Estimates from a network trained on simulations for real and hypothetical materials (not simulated directly)

ML-hybrid DFT (HSE06) gives Cd8Se7S in F-43m an electronic permittivity of 5.97.

ML-DFT (r2SCAN) gives crystalline V3NbC4 on amorphous HfO2 with 7 O/nm² between them (remark: a learned potential made the glass) a unrelaxed work of separation of 2.93 J/m².

ML-DFT (r2SCAN) predicts that a Mn1 Pt2 Si1(111) slab in Fm-3m has an adsorption energy of CO by r2SCAN of -1.00 eV.

an ML model of a dielectric-dependent hybrid with spin–orbit coupling gives the BaHfxTi1−xO3 (x = 0.75)/KTaO3 heterojunction, (001) orientation, at the in-plane lattice constant of SrTiO3 (remark: this method failed a lab check) a hole barrier from the first layer into the second of 0.13 eV.